Machine-learning estimates for materials that may not exist (not first-principles results)

We ran ML-r2SCAN on hexagonal Co2TiGe (P63/mmc, no. 194) and found that its imaginary part of the interband dielectric function at 5 eV is 9.5.
We ran ML-r2SCAN on Y3ZrPd4 (R-3m) and found that its imaginary part of the interband dielectric function at 5 eV is 10.9.
We ran ML-r2SCAN+rVV10 on tetragonal Sn15Bi8Sb15 (P4/mmm, no. 123) and found that its imaginary part of the interband dielectric function at 5 eV is 2.09.
When rhombohedral Ti5W3C8 (R-3m, no. 166) is calculated with ML-r2SCAN, the imaginary part of the interband dielectric function at 5 eV is 12.4.
When BaMgBe2Ga2 (P3m1) is calculated with ML-r2SCAN, the imaginary part of the interband dielectric function at 5 eV is 5.61.
When ThNbGe3 (F-43m) is calculated with ML-r2SCAN, the imaginary part of the interband dielectric function at 5 eV is 13.5.
When CuGeTiSe2S (Cmcm) is calculated with ML-r2SCAN, the imaginary part of the interband dielectric function at 5 eV is 8.42.
When orthorhombic Ba3Au4Sn4 (Immm, no. 71) is calculated with ML-r2SCAN, the imaginary part of the interband dielectric function at 5 eV is 6.09.
When monoclinic FeCuZnGa (Pm, no. 6) is calculated with ML-r2SCAN, the imaginary part of the interband dielectric function at 5 eV is 9.4.
We ran ML-r2SCAN+rVV10 on monoclinic Zr3PTe (P21/m, no. 11) and found that its imaginary part of the interband dielectric function at 5 eV is 9.6.
When orthorhombic Ca3Cu4Sn4 (Immm, no. 71) is calculated with ML-r2SCAN, the imaginary part of the interband dielectric function at 5 eV is 6.29.
We ran ML-r2SCAN on rhombohedral Y3InN (R-3m, no. 166) and found that its imaginary part of the interband dielectric function at 5 eV is 6.52.